According to ML-r²SCAN, LiCu2NbS4 (space group No. 111) has a Froehlich coupling parameter of the electron polaron of 0.325. At the ML-r2SCAN+rVV10 and r2SCAN level, MgAl2CdGa2Se8 (space group C2/c) shows a Froehlich coupling parameter of the electron polaron of 0.61. At the ML-r²SCAN level, SrLa3CuAlO8 (space group Amm2) shows a Froehlich coupling parameter of the electron polaron of 3.9. According to ML-r²SCAN, TlSiBC5N4 (space group No. 225) has a Froehlich coupling parameter of the electron polaron of 4.2.